Predictions of a model fitted to DFT for materials that may not exist (not calculations):

Task: estimate the ML-r2SCAN with HSE06 band edges result for a Nb$_{6}$C$_{5}$ contact on GaP(110) (remark: this method failed a lab check).
Answer: n-SBH 1.03 eV

Task: estimate the ML-r2SCAN with HSE06 band edges result for Hf2Ga3 on InAlAs2(001) (remark: this method failed a lab check).
Answer: n-SBH 0.53 eV

Q: What does ML-r2SCAN with HSE06 band edges give for a TaGe$_{2}$ contact on 6H-SiC(0001) (remark: this method failed a lab check)?
A: The n-SBH is 1.12 eV.

Q: What does ML-r2SCAN with HSE06 band edges give for a Ta$_{5}$Si$_{3}$ contact on ZnO(0001) (remark: this method failed a lab check)?
A: The n-SBH is -0.62 eV.

Task: estimate the ML-r2SCAN with HSE06 band edges result for a HfMo$_{2}$ contact on BeTe(001) (remark: this method failed a lab check).
Answer: n-SBH 1.80 eV

Q: What does ML-r2SCAN with HSE06 band edges give for a ScZn contact on GaN(0001) (remark: this method failed a lab check)?
A: The n-SBH is 0.73 eV.

Q: What does ML-r2SCAN with HSE06 band edges give for MgIr2 on InP(001) (remark: this method failed a lab check)?
A: The n-SBH is 0.26 eV.

Task: estimate the ML-r2SCAN with HSE06 band edges result for an Er contact on c-BN(001) (remark: this method failed a lab check; 4f levels left out).
Answer: n-SBH 3.45 eV

Task: estimate the ML-r2SCAN with HSE06 band edges result for a RhTe$_{2}$ contact on O-terminated diamond(100) (remark: this method failed a lab check).
Answer: n-SBH 2.61 eV

Task: estimate the ML-r2SCAN with HSE06 band edges result for a Ti$_{2}$Ga contact on c-BN(110) (remark: this method failed a lab check).
Answer: n-SBH 3.29 eV

Task: estimate the ML-r2SCAN with HSE06 band edges result for a Ni$_{2}$B contact on InP(110) (remark: this method failed a lab check).
Answer: n-SBH 0.29 eV

Q: What does ML-r2SCAN with HSE06 band edges give for a SrSi contact on ZnO(10-10) (remark: this method failed a lab check)?
A: The n-SBH is -0.37 eV.

Task: estimate the ML-r2SCAN with HSE06 band edges result for a ScNi$_{2}$Ga contact on β-Ga$_{2}$O$_{3}$(100) (remark: this method failed a lab check).
Answer: n-SBH -0.01 eV

Q: What does ML-r2SCAN with HSE06 band edges give for a PdPb$_{2}$ contact on GaN(000-1) (remark: this method failed a lab check)?
A: The n-SBH is 2.19 eV.

Q: What does ML-r2SCAN with HSE06 band edges give for TiSb on Si(001), with segregated Ag (remark: this method failed a lab check)?
A: The n-SBH is 0.33 eV.

Task: estimate the ML-r2SCAN with HSE06 band edges result for a ZrGa contact on 3C-SiC(110) (remark: this method failed a lab check).
Answer: n-SBH 0.59 eV

Q: What does ML-r2SCAN with HSE06 band edges give for a Ni$_{2}$Ge contact on AlGaN$_{2}$(0001) (remark: this method failed a lab check)?
A: The n-SBH is 1.90 eV.

Task: estimate the ML-r2SCAN with HSE06 band edges result for a ScGa$_{3}$ contact on AlN(0001) (remark: this method failed a lab check).
Answer: n-SBH 2.45 eV

Q: What does ML-r2SCAN with HSE06 band edges give for a MgEr contact on AlGaN$_{2}$(0001) (remark: this method failed a lab check; 4f levels left out)?
A: The n-SBH is 1.01 eV.

Q: What does ML-r2SCAN with HSE06 band edges give for a La$_{3}$Sn$_{7}$ contact on SiGe(100) (remark: this method failed a lab check)?
A: The n-SBH is 0.46 eV.

Task: estimate the ML-r2SCAN with HSE06 band edges result for a MgB$_{2}$ contact on GaN(0001) (remark: this method failed a lab check).
Answer: n-SBH 1.32 eV

Task: estimate the ML-r2SCAN with HSE06 band edges result for a ZrRh$_{3}$ contact on InGaAs$_{2}$(001) (remark: this method failed a lab check).
Answer: n-SBH -0.04 eV

Q: What does ML-r2SCAN with HSE06 band edges give for a NbPt$_{2}$ contact on AlAs(001) (remark: this method failed a lab check)?
A: The n-SBH is 0.92 eV.

Q: What does ML-r2SCAN with HSE06 band edges give for a ZrNi$_{2}$Ga contact on ZnO(10-10) (remark: this method failed a lab check)?
A: The n-SBH is -0.29 eV.